Surrogate-model predictions for materials that may not exist.

- GeLi2NiO4 in Pmn2_1, neutral point defect V(O), O-rich: ML-DFT-r2SCAN energy of formation 4.0 eV